Rough figures, taken from calculations and perturbed at random

formula & system & method & remark & migration barrier (in all three dimensions) [eV] \\
\hline
zinc-blende ZnS & substitutional Li on the Zn sublattice diffusing with a Zn vacancy carrying total charge -3 & approximate r2SCAN & The guest and the vacancy have formal charges of one sign, so they may repel, and be kept together only by the definition & 1.41 \\